# Properties predicted by machine learning for known or invented materials (not simulated directly)

E-Mg3Cr2Al18 by ML-DFT (r2SCAN) → Im ε_inter at ħω = 3 eV 19.0
V7Al in Cmmm by ML-DFT (r2SCAN) → Im ε_inter at ħω = 3 eV 22.5
Hf2ZrMn4Be4Nb in Pm-3m by ML-DFT (r2SCAN) → Im ε_inter at ħω = 3 eV 14.6
LaCu3Si2 in P6/mmm by ML-DFT (r2SCAN) → Im ε_inter at ħω = 3 eV 12.1
LaNiPdGa in R3m by ML-DFT (r2SCAN) → Im ε_inter at ħω = 3 eV 9.2
LuNiLa4 in F-43m by ML-DFT (r2SCAN) → Im ε_inter at ħω = 3 eV 10.1
Pd2SnPo in P-6m2 by ML-DFT (r2SCAN) → Im ε_inter at ħω = 3 eV 9.2
TiNb4Mn5 in P4/mmm by ML-DFT (r2SCAN) → Im ε_inter at ħω = 3 eV 30.7
Ti3NbZn2 in P4/mmm by ML-DFT (r2SCAN) → Im ε_inter at ħω = 3 eV 15.9
Pt6ZnAl in I4/mmm by ML-DFT (r2SCAN) → Im ε_inter at ħω = 3 eV 13.3
Mg2WNi20B6 in Fm-3m by ML-DFT (r2SCAN) → Im ε_inter at ħω = 3 eV 12.6
Ti2Ni2Cu in P4/mbm by ML-DFT (r2SCAN) → Im ε_inter at ħω = 3 eV 20.2
BaSrZn5Ga3 in P-4m2 by ML-DFT (r2SCAN) → Im ε_inter at ħω = 3 eV 14.8
CaMgCu2As2 in R-3m by ML-DFT (r2SCAN) → Im ε_inter at ħω = 3 eV 16.0
V7Ta in Im-3m by ML-DFT (r2SCAN) → Im ε_inter at ħω = 3 eV 21.9
ZrMnGa6Fe14Ni2 in I4/mmm by ML-DFT (r2SCAN) → Im ε_inter at ħω = 3 eV 13.8
Hf4Sc22C12O7 in Pm-3m by ML-DFT (r2SCAN) → Im ε_inter at ħω = 3 eV 7.34
Mg3InGa in P2_1/m by ML-DFT (r2SCAN) → Im ε_inter at ħω = 3 eV 5.90
CaMnAlRu9 in P4/mmm by ML-DFT (r2SCAN) → Im ε_inter at ħω = 3 eV 19.2
Pd15In in P-6m2 by ML-DFT (r2SCAN) → Im ε_inter at ħω = 3 eV 10.0
Hf3Ag7P4 in C2/m by ML-DFT (r2SCAN) → Im ε_inter at ħω = 3 eV 15.1
W4GePN2 in P-6m2 by ML-DFT (r2SCAN) → Im ε_inter at ħω = 3 eV 17.6
Fe6PdNi in P4/mmm by ML-DFT (r2SCAN) → Im ε_inter at ħω = 3 eV 13.8
OsNb2Ga2 in P4/mbm by ML-DFT (r2SCAN) → Im ε_inter at ħω = 3 eV 20.3